## Ir2O7Th2 (P6_3cm, hexagonal)
ML-DFT-r2SCAN results
effective mass (holes): 3.16 m_e

## O5SiSn3 (P2_1, monoclinic)
ML-r2SCAN+rVV10 results
effective mass (holes): 1.07 m_e

## C24H24AlN (I-42m, tetragonal)
ML-r2SCAN+rVV10 results
effective mass (holes): 9.3 m_e

## SrPb2MnBr8 (P2/m)
ML-r2SCAN+U+rVV10 results
effective mass (holes): 1.31 m_e

## AgW(AsO4)2 (C2/m)
ML-r2SCAN+U results
effective mass (holes): 7.4 m_e

## Cs3I4MgNO3 (Pnma, orthorhombic)
ML-r2SCAN+rVV10 results
effective mass (holes): 3.8 m_e

## Ca3Se4Sr (Cmmm, orthorhombic)
ML-DFT-r2SCAN results
effective mass (holes): 0.76 m_e

## MnO6SrZr2 (R3, rhombohedral)
ML-r2SCAN+U results
effective mass (holes): 14.0 m_e

## HgSe2Zn (R3m, rhombohedral)
ML-DFT-r2SCAN results
effective mass (holes): 0.57 m_e

## LiB6C (Cmce)
ML-DFT-r2SCAN results
effective mass (holes): 0.72 m_e

## MgNa2PuSe4 (P2/m, monoclinic)
ML-r2SCAN+rVV10 results
effective mass (holes): 1.49 m_e

## Li2Na4Nb3O15P3 (P2/m, monoclinic)
ML-r2SCAN+U results
effective mass (holes): 2.65 m_e